# ML estimates for real and hypothetical materials

Crystal  Space group  Case  Theory  Remark  Result
monoclinic ScTi₂TaO₈  Pc  (001)-oriented surface  ML-r2SCAN  -  ionisation energy 7.51 eV
Nb₃Sn/ZnSe(110) Schottky junction  -  -  ML-r2SCAN  -  interface energy E_int 0.76 J m⁻²
orthorhombic ZrV₆Ga₄PtO₂₀  Cmmm  -  ML-HSE06  -  optical permittivity ε_opt 5.66
amorphous Si52Al27Y21 oxide  -  -  ML-r2SCAN  a learned potential made the glass  formation energy -3.16 eV atom⁻¹
trigonal LiGdCu₂As₂  P3̄m1  (0001)-oriented surface  an ML model of the study of adsorption in HSE06 (starting from r2SCAN's structures)  -  HSE06 adsorption energy of H 0.36 eV
trigonal GaSiAsSe  P3m1  -  ML-HSE06  -  predicted band gap Eg 1.40 eV
tetragonal YSi₂(001) on cubic HoTl(111)  -  -  ML-r2SCAN+rVV10  this method failed a lab check  interfacial work of separation 2.22 J m⁻²
amorphous Zn36S55Te9  -  -  ML-r2SCAN+rVV10  a learned potential made the glass  formation energy -0.51 eV atom⁻¹
Ca2Pd3Te8  P-1  -  ML-r2SCAN+rVV10  -  Drude plasma frequency 1.99 eV
monoclinic Ag₂In₂Se₃S  C2  H at an interstitial site  ML-r2SCAN+rVV10 with HSE06 band edges  further charges may be stable  charge-state transition level (+1/0) referenced to the VBM 1.11 eV
Hg₀.₂₅Mg₀.₇₅S₀.₅₆₂₅Te₀.₄₃₇₅–InAlAs (In content 6.25%) heterointerface grown on In₀.₈₁₂₅Al₀.₁₈₇₅As(001)  -  -  ML-HSE06+SOC  this method failed a lab check  VBO (Hg₀.₂₅Mg₀.₇₅S₀.₅₆₂₅Te₀.₄₃₇₅ relative to In₀.₀₆₂₅Al₀.₉₃₇₅As) -0.53 eV
monoclinic CdGa₂SO₆  C2/c  -  ML-HSE06  -  predicted band gap Eg 4.05 eV